formula & symmetry & method & DFT+SOC formation energy [eV per atom] \\
\hline
Mg4FeTeO6 & C2, #5 & ML-r2SCAN+U & -2.19 \\
La2Rh3CoSn4 & P-4m2, #115 & ML-r2SCAN & -0.66 \\
Ba2CuBiO6 & Fm-3m, #225 & ML-r2SCAN & -1.77 \\
UCoS3 & Pnma & ML-r2SCAN & -1.26 \\